amorphous Si29Te71 by ML-r2SCAN+D3 (remark: a learned potential made the glass) → predicted bandgap without tail states 1.3 eV
InAs<sub>0.4375</sub>P<sub>0.5625</sub>/AlAs<sub>0.3125</sub>Sb<sub>0.6875</sub> heterojunction on GaSb(001) by ML-HSE06 + SOC (remark: this method failed a lab check) → valence band lineup (first layer measured from the second layer) -0.2 eV
Tl2Mg2S5 (P-3m1) by ML-DFT-HSE06 → predicted band gap 1.4 eV
AlCs<sub>2</sub>F<sub>4</sub>H (Pnma) by ML-DFT-HSE06 → predicted band gap 7.0 eV
PbHf0.25Sn0.75O3/LaInO3 on LaScO3(001) by an ML model of a dielectric-dependent hybrid + SOC (remark: this method failed a lab check) → valence band lineup (first layer measured from the second layer) 0.4 eV
MgO<sub>2</sub>Sr (R-3m) by ML-DFT-r2SCAN → shear modulus of elasticity 65 GPa
melt-quenched amorphous Ge<sub>0.45</sub>Ti<sub>0.4</sub>La<sub>0.15</sub>O<sub>x</sub> by ML-r2SCAN+rVV10 (remark: a learned potential made the glass) → Young modulus 82 GPa
BaF<sub>7</sub>Sb (Pc), substitutional Pm impurity at the Ba site, in the growth environment that most promotes this defect by ML-r2SCAN with HSE06 band edges (remark: further charges may be stable) → defect formation energy E^f for a mid-gap Fermi level 0.0 eV
Ta7Sn4C4 (Immm), Sn and Ta on each other's sites, charge: 0 by ML-DFT-r2SCAN → formation energy of a pair of neighbouring anti-site defects 3.7 eV
SrSn<sub>0.5</sub>Ge<sub>0.5</sub>O<sub>3</sub>/NaTaO<sub>3</sub> heterojunction on LaScO<sub>3</sub>(001) by an ML model of a dielectric-dependent hybrid + SOC (remark: this method failed a lab check) → conduction band lineup (second layer measured from the first layer) 0.9 eV
AsCrO<sub>6</sub>Sr (P312) by ML-DFT-HSE06 → predicted band gap 2.4 eV
Pd-doped Rh at 600 K by ML-DFT-r2SCAN → grain-boundary segregation free energy ΔG<sub>seg</sub> -0.2 eV